A fitted model's guesses for real and hypothetical materials (not simulated directly):

non-crystalline Si0.64Al0.3Ti0.06O1.66N0.13 by ML-r²SCAN (remark: a learned potential made the glass) -> formation energy -2.8 eV/atom
non-crystalline SrO-SiO2-Al2O3 (molar ratio 52.1:43.8:4.2) by ML-r²SCAN (remark: a learned potential made the glass) -> formation energy -3.2 eV/atom
non-crystalline SiO2-Al2O3-SrO (molar ratio 78.8:17.6:3.5) by ML-r²SCAN (remark: a learned potential made the glass) -> formation energy -3.0 eV/atom
amorphous Sc43La39Si18 oxide by ML-r²SCAN (remark: a learned potential made the glass) -> formation energy -3.5 eV/atom